VNb4S4 (space group I4/m), (110) surface
functional: ML-DFT-PBEsol
specific surface energy: 1.0 J/m2

Nb3Cr2In6Sn7 (space group Pmm2, orthorhombic), (210) face
functional: ML-r²SCAN+rVV10
specific surface energy: 1.1 J/m2

Sb(0001)/AlF3(10−10) interface
functional: ML-r²SCAN+rVV10 with HSE06 band edges
barrier height ΦBn: 2.2 eV

HfNi2As2 (space group P-3m1), Ni and Hf on each other's sites, charge: 0
functional: ML-DFT (r2SCAN)
energy required to interchange two atoms on nearby lattice sites: 3.0 eV

P2_1/c As2Se3(010)/I4/mmm XeF2(101) interface
functional: ML-r²SCAN+rVV10
remark: this method failed a lab check
work per unit area to separate the interface into two free surfaces: 0.3 J/m2

C14H10IN (space group Cc, monoclinic)
functional: ML-r²SCAN+rVV10
electron effective mass: 6 m0

As3H24C32I4N9 (space group Cm, monoclinic), (510) face, from the bulk band edges
functional: ML-hybrid DFT (HSE06)
valence band maximum below the vacuum level: 5.9 eV

CsCrH2F6 (space group C2/c, monoclinic)
functional: ML-r²SCAN+U and HSE06
static dielectric constant: 5.0